At the ML-r²SCAN level, amorphous Ta52P31Si17 oxide (remark: a learned potential made the glass) shows a total dielectric constant (electronic + ionic) of 10.2.
At the ML-r²SCAN level, a-In2O3-GeO2 (molar ratio 44.9:55.1) (remark: a learned potential made the glass) shows a total dielectric constant (electronic + ionic) of 13.2.
At the ML-r²SCAN level, amorphous In51As22Te27 (remark: a learned potential made the glass) shows a total dielectric constant (electronic + ionic) of 26.4.
At the ML-r²SCAN level, amorphous Zn63Al30Mo7 oxide (remark: a learned potential made the glass) shows a total dielectric constant (electronic + ionic) of 11.9.
According to ML-r²SCAN, amorphous Pb68Te18Se14 (remark: a learned potential made the glass) has a total dielectric constant (electronic + ionic) of 31.9.
At the ML-r²SCAN level, amorphous Ti55Hf23Zr13Nb9 oxide (remark: a learned potential made the glass) shows a total dielectric constant (electronic + ionic) of 25.7.
According to ML-r²SCAN, a-HfO2-Al2O3-La2O3 (molar ratio 69.3:16.3:14.4) (remark: a learned potential made the glass) has a total dielectric constant (electronic + ionic) of 18.1.
At the ML-r²SCAN level, a-B2O3-SiO2-ZrO2 (molar ratio 29.9:48.1:22.1) (remark: a learned potential made the glass) shows a total dielectric constant (electronic + ionic) of 5.44.
At the ML-r²SCAN level, amorphous Sb13As23Te64 (remark: a learned potential made the glass) shows a total dielectric constant (electronic + ionic) of 34.3.
At the ML-r²SCAN level, amorphous Hf58Sc15Ni16Ti11 oxide (remark: a learned potential made the glass) shows a total dielectric constant (electronic + ionic) of 19.8.
At the ML-r²SCAN level, a-Si0.9Al0.1O0.63N0.88 (remark: a learned potential made the glass) shows a total dielectric constant (electronic + ionic) of 7.00.
At the ML-r²SCAN level, amorphous ZnO/Al2O3/Ga2O3-doped In2O3 (9.5 mol% ZnO, 5.7 mol% Al2O3 and 5.7 mol% Ga2O3) (remark: a learned potential made the glass) shows a total dielectric constant (electronic + ionic) of 15.4.
According to ML-r²SCAN, a-TeO2-Al2O3-PbO-La2O3 (molar ratio 57.5:12.6:22.8:7.2) (remark: a learned potential made the glass) has a total dielectric constant (electronic + ionic) of 16.8.
According to ML-r²SCAN, a-Y2O3-TiO2-HfO2 (molar ratio 36.1:40.8:23.1) (remark: a learned potential made the glass) has a total dielectric constant (electronic + ionic) of 21.4.
According to ML-r²SCAN, a-Ta2O5-SiO2-WO3 (molar ratio 52.7:29:18.3) (remark: a learned potential made the glass) has a total dielectric constant (electronic + ionic) of 13.7.
At the ML-r²SCAN level, amorphous Ge26Se74 (remark: a learned potential made the glass) shows a total dielectric constant (electronic + ionic) of 7.7.